Machine-learning estimates, not calculations

Q: What does ML-estimated HSE06 give for Ge(i)(+4) in In2O3 (bixbyite)?
A: The energy barrier for diffusion (excluding formation) is 1.5 eV.

Task: estimate the ML-predicted r2SCAN result for substitutional Be on the Ti sublattice diffusing with a Ti vacancy carrying total charge -6 in rutile TiO2.
Answer: migration enthalpy 1.48 eV